Estimates, from a fitted model

Each compound, then its ML-estimated bulk modulus [GPa]
CuAl3: 94
CdPtMg: 96
Ge0.94O0.06C1.017B0.015: 163
NdMnAsO0.96F0.04: 75
H6WN4: 23.8
Si0.01Ge0.99: 73
Si4Ni: 133
CaVO4: 87
manganese monofluoride: 72
SnP2: 52